Machine-learning estimates, not calculations

ML-estimated HSE06 gives K on the In site beside substitutional Be on the In sublattice in bixbyite In2O3 an association energy for Be_In(+1) + K_In(0) → Be_In–K_In(+1) of 1.86 eV.
ML-predicted HSE06 predicts that the Ca_Mo-W_Mo complex in 2H-MoS2 in P63/mmc has a binding energy, neutral complex from neutral partners of 0.1 eV.
surrogate hybrid DFT (HSE06) predicts that a vanadium interstitial next to B replacing Ce in cubic CeO2 has an E_bind for Fermi level in the middle of the gap (> 0 is attractive) of 2.24 eV.
ML-predicted HSE06 gives Al on Ga's site next to Re on Ga's site in cubic GaSb a binding energy (positive if they attract) (Al_Ga(0) + Re_Ga(0) → Al_Ga–Re_Ga(0)) of 0.06 eV.